Formula, Symmetry, System, Method, Remark, Valence band maximum below the vacuum level [eV]
C10H16Br2N2Ni, P-1, (01-1) surface, ML-r²SCAN+rVV10, -, 5.10
Na5(WN2)2(N3), I4/mmm, (114) surface, ML-r²SCAN, -, 3.17
Hf₃Sn₅O₁₆, C2, (201̄) surface plane, ML-r²SCAN+U+rVV10, -, 7.53
CuCdVO₄, Cmcm, (010) surface plane, ML-r²SCAN+U+rVV10, -, 6.02
Mn₂MoF₇, Cc, (221̄) surface plane, ML-r²SCAN, -, 5.83
TbVO3, Pnma, (121) surface, ML-r²SCAN+U, 4f levels left out, 4.29
LiAgRe₂O₈, I4̄, (101) surface plane, ML-r²SCAN+rVV10, -, 7.06
SrLa₂CoO₆, Pna2₁, (100) surface plane, ML-r²SCAN, -, 4.32